Estimated by a model fitted to DFT

ML-estimated HSE06 predicts that a Pd substitutional adjacent to Mn in an interstitial position in silicon has a binding energy (positive if they attract) (between neutral defects) of 1.56 eV. ML-estimated HSE06 predicts that N on the O site adjacent to N in an interstitial position in low quartz (silica) has a binding energy (positive if they attract) (Fermi level at the valence band's top) of 1.46 eV.